# ML estimates for known or invented materials (not first-principles results)

| crystal | symmetry | theory | Eg (r2SCAN+SOC) [eV] |
|---|---|---|---|
| C₇H₁₂O₁₀SMg | Cc, No. 9 | ML-r2SCAN+SOC | 3.3 |
| Rb₂LiNbS₄ | Fddd, No. 70 | ML-r2SCAN+SOC | 2.6 |